Estimates for ideal, clean interfaces

estimated r2SCAN+rVV10 gives La2BiO2(101) [I4/mmm]/YbIn(110) [Pm-3m] a work of separation of 1.5 J/m².
estimated r2SCAN+rVV10 gives Pt2Si(100) [I4/mmm]/Sr2Nb5O9(001) [P4/mmm] a work of separation of 1.7 J/m².
estimated r2SCAN+rVV10 predicts that P4/mcc TaTe4(100) on P-3m1 Ta2C(10-10) has a work of separation of 2.6 J/m².
estimated r2SCAN+rVV10 predicts that Zr(0001) on MoO3(100) (molybdite structure) (remark: this method failed a lab check: a work of adhesion's change between two substrates) has a work of separation of 4.9 J/m².
estimated r2SCAN+rVV10 gives LaAlO3(100) [Pm-3m]/Si(100) [Fd-3m] a work of separation of 2.4 J/m².
estimated r2SCAN+rVV10 gives TaRu(101) [P4/mmm]/LaPd3(100) [Pm-3m] a work of separation of 4.1 J/m².
estimated r2SCAN+rVV10 gives Pnma PtSi(101) on R-3 SbI3(01-12) (remark: this method failed a lab check: work of separation) a work of separation of 1 J/m².
estimated r2SCAN+rVV10 gives CuAl2(110) [I4/mcm]/Zr2N2S(0001) [P63/mmc] (remark: this method failed a lab check: work of separation) a work of separation of 1.4 J/m².
estimated r2SCAN+rVV10 predicts that IrGe(101) [Pnma]/InP(111)B [F-43m] (remark: this method failed a lab check: work of separation) has a work of separation of 2.2 J/m².
estimated r2SCAN+rVV10 gives NbAs(001) [I41md]/KI(100) [Fm-3m] (remark: this method failed a lab check: work of separation) a work of separation of 0.7 J/m².
estimated r2SCAN+rVV10 gives SrMg(100) [Pm-3m]/B13C2(01-15) [R-3m] a work of separation of 3.4 J/m².
estimated r2SCAN+rVV10 gives K2O(111) [Fm-3m]/KTbS2(0001) [R-3m] a work of separation of 0.7 J/m².
estimated r2SCAN+rVV10 predicts that BaAg5(10-10) [P6/mmm]/Pt2Si(101) [I4/mmm] has a work of separation of 2.1 J/m².
estimated r2SCAN+rVV10 gives Nb3Pt(110) [Pm-3n]/ZrO2(001) [P42/nmc] (remark: this method failed a lab check: work of separation) a work of separation of 2.9 J/m².
estimated r2SCAN+rVV10 gives MgAg(100) [Pm-3m]/NdAlO3(01-12) [R-3c] (remark: this method failed a lab check: work of separation) a work of separation of 1.2 J/m².
estimated r2SCAN+rVV10 predicts that C2/m MgV2O6(10-1) on Fm-3m HfO2(111) has a work of separation of 1.2 J/m².
estimated r2SCAN+rVV10 gives ScAl3(100) [Pm-3m]/AlInAs2(001) [P-4m2] [zincblende (100)] (remark: this method failed a lab check: work of separation) a work of separation of 1.6 J/m².
estimated r2SCAN+rVV10 gives Mo3Al2C(110) [P4132]/Al(110) [Fm-3m] a work of separation of 3.2 J/m².
estimated r2SCAN+rVV10 gives P42/mnm V8N(110) on Pm-3m RbGeI3(100) (remark: this method failed a lab check: work of separation) a work of separation of 1.9 J/m².
estimated r2SCAN+rVV10 gives IrO2(100) [P42/mnm]/TaSi2(10-10) [P6422] a work of separation of 4.1 J/m².
estimated r2SCAN+rVV10 gives MgRh2O4(110) [Fd-3m]/BaZrO3(110) [Pm-3m] a work of separation of 3 J/m².
estimated r2SCAN+rVV10 gives P63/mmc V2GaC(0001) on Fd-3m Mg2GeO4(111) (remark: this method failed a lab check: work of separation) a work of separation of 3.5 J/m².
estimated r2SCAN+rVV10 gives Ag(110) [Fm-3m]/Hf5Al3N(10-11) [P63/mcm] a work of separation of 2.7 J/m².
estimated r2SCAN+rVV10 predicts that CaAg(010) [Cmcm]/SiO2(10-10) [P3221] (remark: this method failed a lab check: work of separation) has a work of separation of 2.8 J/m².
estimated r2SCAN+rVV10 predicts that Pt3Si(10-1) [C2/m]/SrHg(110) [Pm-3m] has a work of separation of 2.5 J/m².
estimated r2SCAN+rVV10 gives PdTe(0001) [P63/mmc]/TaSe3(10-1) [P21/m] a work of separation of 0.7 J/m².
estimated r2SCAN+rVV10 gives PdCu3(100) [Pm-3m]/CoS2(100) [Pa-3] a work of separation of 2.1 J/m².
estimated r2SCAN+rVV10 gives LaCd(110) [Pm-3m]/Pt2B(0001) [P63/mmc] a work of separation of 3.4 J/m².
estimated r2SCAN+rVV10 predicts that Rh(111) [Fm-3m]/TmMg(110) [Pm-3m] has a work of separation of 4.4 J/m².
estimated r2SCAN+rVV10 gives the Pd(111)/Ca-terminated CaZrO3(010) interface (remark: this method failed a lab check: a work of adhesion's change between two substrates) a work of separation of 1.2 J/m².
estimated r2SCAN+rVV10 gives P-3m1 Ba5Ta4O15(0001) on R-3m Ba3As2O8(0001) a work of separation of 1.5 J/m².
estimated r2SCAN+rVV10 gives Fe2B(101) [I4/mcm]/SrMg2Bi2(0001) [P-3m1] (remark: this method failed a lab check: work of separation) a work of separation of 1.5 J/m².